# Estimates from a network trained on simulations (not first-principles results)

| compound | space group | functional | remark | highest phonon wavenumber at q = 0 (without LO–TO splitting) [cm-1] |
|---|---|---|---|---|
| Ba9Ca6TeO18 | P4_12_12, no. 92 | ML-r2SCAN meta-GGA | without LO-TO splitting | 627 |
| Zr4ScTe9Pd3Se3 | P-3m1, no. 164 | ML-r2SCAN meta-GGA | without LO-TO splitting | 251 |
| Pb4TiGe3O12 | R-3m, no. 166 | ML-r2SCAN meta-GGA | without LO-TO splitting | 777 |
| Ba4La8Mn2Cu2B2O23 | P-1, no. 2 | ML-r2SCAN meta-GGA | without LO-TO splitting | 1075 |
| IrV2O6 | P1, no. 1 | ML-r2SCAN+U | without LO-TO splitting | 789 |
| CsNpAgPtS2Br8 | P3, no. 143 | ML-r2SCAN+rVV10 | without LO-TO splitting | 422 |
| GaNb3O9 | P2_1, no. 4 | ML-r2SCAN meta-GGA | without LO-TO splitting | 961 |
| Ru3P4 | P2_1/m, no. 11 | ML-r2SCAN meta-GGA | without LO-TO splitting | 478 |
| CaCoGe2O6 | C2/c, no. 15 | ML-r2SCANh | without LO-TO splitting | 861 |
| Sr2ZnH6 | P-3m1, no. 164 | ML-r2SCAN meta-GGA | without LO-TO splitting | 1478 |
| SbPbO3 | P-31m, no. 162 | ML-r2SCAN meta-GGA | without LO-TO splitting | 656 |
| CuMgPtO4 | Imma | ML-r2SCAN meta-GGA | without LO-TO splitting | 643 |
| PtSnF6 | C2/m, no. 12 | ML-r2SCAN+rVV10 | without LO-TO splitting | 657 |
| Ba6Ca11UO20 | P2/c | ML-r2SCANh | without LO-TO splitting | 620 |
| La3CrTi3O12 | P1, no. 1 | ML-r2SCAN+U | without LO-TO splitting | 792 |
| Ba3Cr3NbSi2O14 | P321, no. 150 | ML-r2SCAN+U | without LO-TO splitting | 976 |
| LiHg3AsICl7 | P42/mnm | ML-r2SCAN+rVV10 | without LO-TO splitting | 332 |
| Lu3B5O12 | Pmna, no. 53 | ML-HSE06 hybrid DFT | without LO-TO splitting | 1218 |
| K2SnSi3As6 | Pna2_1, no. 33 | ML-r2SCAN meta-GGA | without LO-TO splitting | 420 |
| Ag2Mg3Te4 | Pm, no. 6 | ML-r2SCAN+rVV10 | without LO-TO splitting | 282 |
| Gd2Bi4O9 | Ibam, no. 72 | ML-r2SCAN meta-GGA | without LO-TO splitting | 637 |
| RhAsSe | P213 | ML-r2SCAN meta-GGA | without LO-TO splitting | 277 |
| DyInS3 | Pnma, no. 62 | ML-r2SCAN meta-GGA | without LO-TO splitting | 332 |
| K3SbSe4 | Cc, no. 9 | ML-r2SCAN+rVV10 | without LO-TO splitting | 265 |
| LiInSe2 | Fd-3m | ML-r2SCAN meta-GGA | without LO-TO splitting | 252 |
| Cr5In5SnS15 | Pm, no. 6 | ML-r2SCAN meta-GGA | without LO-TO splitting | 363 |
| K6BaNbV3SnO16 | P21/c | ML-r2SCAN meta-GGA | without LO-TO splitting | 942 |
| MgInBO4 | P4_122, no. 91 | ML-r2SCAN meta-GGA | without LO-TO splitting | 992 |
| CdSiN2 | C222 | ML-r2SCANh | without LO-TO splitting | 941 |
| ZnGeSb2 | P-4m2, no. 115 | ML-HSEsol | without LO-TO splitting | 238 |
| Zr3V3C | Fd-3m, no. 227 | ML-r2SCAN meta-GGA | without LO-TO splitting | 555 |
| Ba4Mg2Te3S3 | P-3m1 | ML-r2SCAN+rVV10 | without LO-TO splitting | 352 |